Estimated by a model fitted to DFT

Within surrogate r2SCAN+rVV10, rhombohedral PtCoO2(0001)/GaSe(0001) (P-6m2) (remark: this method failed a lab check: work of separation) is found to have a work of separation of 2.08 J/m².
Within surrogate r2SCAN+rVV10, hexagonal AlN(10-10)/rhombohedral TeO3(01-12) is found to have a work of separation of 2.38 J/m².